Machine-learning estimates, not calculations

| Compound | Case | Functional | Remark | (-/2-) thermodynamic transition level above the valence band edge [eV] |
|---|---|---|---|---|
| monoclinic HfO2 | interstitial manganese complexed with strontium substituting for hafnium | estimated hybrid DFT (HSE06) | shallow levels aren't counted | 3.97 |